Crystal	Space group	Case	Functional	Remark	Result
amorphous Si–Ca–O–N (38.8 at.% Si, 1.6 at.% Ca, 20.3 at.% O and 39.3 at.% N)	-	-	ML-r2SCAN meta-GGA	a learned potential made the glass	static dielectric constant ε0 7.45
magnesium scandium selenide	I-4	(110)-oriented surface	ML-r2SCAN+rVV10	-	ionization energy 6.24 eV
SnSeS	P3m1	-	ML-r2SCAN meta-GGA	without LO-TO splitting	highest optical phonon frequency at Γ 306 1/cm
ScGeSe	R-3m	-	ML-r2SCAN+rVV10	-	predicted energy gap 0.00 eV
rhombohedral Y₂C(0001)/cubic K₂Se(111) interface	-	-	ML-r2SCAN+rVV10 with HSE06 band edges	this method failed a lab check	n-type Schottky barrier height 0.39 eV
Nb3Pb on 3C-SiC(001)	-	-	ML-r2SCAN with HSE06 band edges	this method failed a lab check	n-type Schottky barrier height 0.37 eV
TiSnBiO4	R-3	at 300 K	ML-r2SCAN+U	-	lattice thermal conductivity κl in the absence of isotopic disorder 4.6 W m-1 K-1
Zn₉InGa₅Cu₃Ag₃	Pmmn	-	ML-r2SCAN meta-GGA	-	compression modulus 93 GPa